Q: What does ML-HSE06 give for BaPtWO6 [P312]?
A: The predicted bandgap energy is 3.23 eV.

Q: What does ML-r2SCAN give for Cu with Be in solid solution (650 K)?
A: The free energy of solute segregation to grain boundaries is -0.40 eV.

Task: estimate the ML-r2SCAN result for Hf3V on amorphous HfO2 with 7 O/nm² between them (remark: a learned potential made the glass).
Answer: rigid work of separation 3.16 J/m2

Q: What does ML-r²SCAN+rVV10 give for In(101) on Al2SiO5(101) (andalusite structure) (remark: this method failed a lab check)?
A: The interface separation energy is 0.45 J/m2.

Task: estimate the ML-r²SCAN+rVV10 result for a-Na30.2Hf21.8O26.4N21.6 (remark: a learned potential made the glass).
Answer: density 6.12 g/cm³

Task: estimate the ML-r2SCAN result for Ti2ReZn2Ga [C222].
Answer: rigidity modulus 76 GPa

Q: What does ML-r2SCAN give for GaBN2 [P21] (remark: without LO-TO splitting)?
A: The highest-frequency Γ mode without LO–TO splitting is 1409 cm-1.

Task: estimate the ML-HSE06+SOC result for the interface of In0.3125Al0.25Ga0.4375As with MgS1−xTex (x = 0.4375) grown on GaAs(001) (remark: this method failed a lab check).
Answer: conduction band offset E_c(MgS0.5625Te0.4375) − E_c(In0.3125Al0.25Ga0.4375As) 0.48 eV